This document contains no calculations or measurements, only machine-learned estimates of what each named method would give. Some random noise has been added.

We report the ML-estimated r2SCAN segregation energy per dopant atom for the Cr3Ge/Ge(111) interface with one Mn atom in an interstitial position (remark: an idealized interface) as about -3.92 eV.
Question: For a film of Ta(110) on BaO-ended BaTiO3(001) (cubic perovskite structure) with O at an areal density of 7.4 nm^-2 at the interface (remark: this method failed a lab check: a work of adhesion's change between two substrates), what is the impurity-modified work of separation in ML-estimated r2SCAN+rVV10? Answer: 0.7 J/m2.
ML-estimated r2SCAN predicts the interfacial dopant segregation energy for substitutional Ge on the Si site at the EuSi2/Si(110) interface (remark: an idealized interface) to be -0.40 eV.
ML-estimated r2SCAN | an interface between Ni2Si and Ge(111) containing an extra F atom between lattice sites (remark: an idealized interface) | dopant segregation energy (positive if the dopant prefers the semiconductor interior to every interface site) | -1.24 eV
